Surrogate-model predictions

Compound  Space group  Case  Method  Remark  Result
BN  F-43m  chlorine in place of one nitrogen atom next to an extra, interstitial copper atom  ML-estimated HSE06  shallow levels aren't counted  +1/0 ionization level above the VBM 5.38 eV
monoclinic ZrO2  -  complex of W on the Zr site and a Co atom at an interstitial site  surrogate HSE06  -  pair binding energy at total charge +1 0.4 eV
wurtzite BeO  -  vacant Be site next to Ge substituting for Be  ML-estimated HSE06  -  binding energy for Ge_Be(+2) + v_Be(0) → Ge_Be–v_Be(+2) 0.51 eV
3C-SiC  -  K interstitial beside Cl in place of one C atom  surrogate HSE06  shallow levels aren't counted  location of ε(+1/0) above the valence band edge 2.05 eV
α-Al2O3  -  Ag on Al's site next to Ge on Al's site  estimated HSE06  -  complex binding energy, Ag_Al(-1) + Ge_Al(+1) → Ag_Al–Ge_Al(0) 0.7 eV
Hf0.5Zr0.5O2 in hafnia's polar orthorhombic form, with Hf and Zr in alternate (001) planes  -  first-neighbour pair formed by a vacancy on the Hf sublattice and a single Li interstitial  ML-predicted HSE06  shallow levels aren't counted  ε(0/-1) above the valence band maximum 1.5 eV
wurtzite ZnO  -  +2 state of interstitially diffusing Mo  surrogate r2SCAN  -  migration barrier 1.1 eV
Y3Al5O12  Ia-3d  In migration by the interstitial mechanism, garnet, charge +3  surrogate r2SCAN  -  long-range migration barrier 1.09 eV
β-Ga2O3  -  Mo substituting for Ga adjacent to Zr substituting for Ga  ML-predicted HSE06  -  energy gain upon Mo_Ga(+2) + Zr_Ga(+1) → Mo_Ga–Zr_Ga(+3) -0.67 eV
zinc-blende GaSb  F-43m  Ag at a site normally held by Ga as a nearest neighbour of a single Mg atom replacing Ga  ML-predicted HSE06  -  complex binding energy for total charge -1 0.06 eV
polar orthorhombic HfO2  Pca21  C_O-Li_i complex  ML-predicted HSE06  -  binding energy (Fermi level at the host's own trapped hole's level) -0.97 eV
MoS2  P63/mmc  interstitially diffusing Re [+1], bulk 2H  ML-HSE06  -  migration barrier 1.32 eV
zinc-blende GaP  -  Si_Ga substitutional defect and F substituting for P on neighbouring sites  ML-predicted HSE06  -  binding energy (positive if they attract) (F_P(+1) + Si_Ga(+1) → F_P–Si_Ga(+2)) -0.02 eV
Cu2O  Pn-3m  Sr occupying one Cu site directly beside As on the Cu sublattice  estimated HSE06  -  binding energy (positive if they attract) (between neutral defects) 0.46 eV
orthorhombic Si2N2O  -  Cl-on-N substitution and C substituting for O side by side  estimated HSE06  -  defect-pair binding energy for C_O(-1) + Cl_N(+2) → C_O–Cl_N(+1) 2.1 eV
2H-AlN  -  Mg_Al-N_Al complex  ML-HSE06  shallow levels aren't counted  -2/-3 thermodynamic level (from VBM) 4.22 eV
GaN  P63mc  vacancy-mediated chlorine diffusion, wurtzite, on N's site, paired with a vacancy of N, charge +3  estimated r2SCAN  -  migration enthalpy 3.93 eV
bixbyite Y2O3  -  beryllium replacing an yttrium atom paired with a N_O substitution  ML-predicted HSE06  -  neutral complex dissociation energy 1.82 eV
ZnTe  -  Hf in interstitial configuration in the +2 charge state, zinc-blende  estimated r2SCAN  -  rate-limiting migration barrier 1.36 eV
α-quartz SiO2  -  extra Cu atom between lattice sites and Ge substituting for Si side by side  estimated HSE06  -  charge-conserving binding energy for Ge_Si(0) + Cu_i(-1) → Ge_Si–Cu_i(-1) 1.75 eV
argutite (GeO2)  -  F on the O sublattice directly beside a single Fe atom replacing Ge  ML-estimated HSE06  -  binding energy (positive if they attract) (Fermi level at the valence band's top) -0.35 eV
C  Fd-3m  vacancy of C next to interstitial vanadium (V, which isn't a vacancy)  ML-HSE06 hybrid DFT  -  association energy (V_C^{-} + vanadium_i^{+} → (V_C–vanadium_i)^{0}, positive = bound) 7.56 eV
rutile TiO2  -  nearest-neighbour pair of Al at a site normally held by Ti and Mn occupying one Ti site  surrogate HSE06  -  binding energy evaluated at the host's own trapped hole's level 0.09 eV
hexagonal La2O3  -  Ba_int in charge state +2  estimated r2SCAN  -  migration barrier 1.42 eV